Within ML-r2SCAN, GaGdO3 (P6_3/mmc, No. 194) is found to have a hole mass of 1.84 m_e.
ordered LiBSe1.5S0.5 (C2, No. 5) was studied in ML-r²SCAN, averaged at 300 K, over all directions, where its mean hole mass equals 0.53 mₑ.
Within ML-r2SCAN, CaFHO (Pmn2_1, No. 31) is found to have a hole mass of 4.9 m_e.
Within ML-r²SCAN+rVV10, C14H16ClNO2 (P21) is found to have a hole mass of 10.8 m_e.
Within ML-r2SCAN, CaTcH6 (R-3m) is found to have a hole mass of 2.41 m_e.
O6PoSrV (Pna2_1, No. 33) was studied in ML-r2SCAN, where its hole mass equals 8.6 m_e.
Within ML-r²SCAN+rVV10, C5H2Br2Se3 (P21/c) is found to have a hole mass of 3.2 m_e.
ClHSeTl2 (P2_1/m, No. 11) was studied in ML-r²SCAN+rVV10, where its hole mass equals 0.49 m_e.
Within ML-r²SCAN+U, Tl3Ni2PaN6 (C2/m) is found to have a hole mass of 0.85 m_e.
CaCdTe2 (P-4m2, No. 115) was studied in ML-HSE06 with spin-orbit coupling where it matters, averaged at 300 K, over all directions, where its mean hole mass in HSE06 equals 1.16 mₑ.
Zr2Ga2S7 (Imm2) was studied in ML-r²SCAN+rVV10, where its hole mass equals 1.03 m_e.
C8H5F6NO4S2 (P2) was studied in ML-r²SCAN+rVV10, where its hole mass equals 10.9 m_e.
Al2MoO6 (P4_2/mnm, No. 136) was studied in ML-r2SCAN, where its hole mass equals 1.63 m_e.
Within ML-r²SCAN+rVV10, ordered Cs0.5Rb0.5K2Bi (P3, No. 143) is found to have a hole mass of 3.4 m_e.
MnNiO6Tl2 (Ibca, No. 73) was studied in ML-r²SCAN+U, where its hole mass equals 3.17 m_e.
B6F6N6NiTi (P-3, No. 147) was studied in ML-r²SCAN+rVV10, where its hole mass equals 1.33 m_e.